# Predictions of a model fitted to DFT for possibly hypothetical materials

| compound | space group | system | method | formation energy [eV] |
|---|---|---|---|---|
| Ga2InTe3 | C2/m, #12 | neutral point defect V_In, In-rich chemical potentials | ML-r²SCAN+rVV10 | 1.80 |
| WRuP | P-62m | neutral W vacancy, W-rich | ML-DFT (r2SCAN) | 0.37 |